compound  symmetry  method  remark  result
GaAs0.375Sb0.625/In0.125Ga0.875As0.9375P0.0625 heterojunction (substrate: InP(110))  -  ML-HSE06+SOC  this method failed a lab check  VBO (GaAs0.375Sb0.625 − In0.125Ga0.875As0.9375P0.0625) 0.44 eV
CaRh2Ga2  P4/nmm  ML-r²SCAN, quasi-harmonic to first order  -  mean linear thermal expansion coefficient at room temperature from r2SCAN 11.3 ppm/°C
crystalline IrW on amorphous HfSiO4 with 4.5 O/nm² between them  -  ML-DFT (r2SCAN)  a learned potential made the glass; this method failed a lab check  WF_eff 5.22 eV
CsS2AtO8  C2/m  ML-DFT (r2SCAN)  -  K_0 17.6 GPa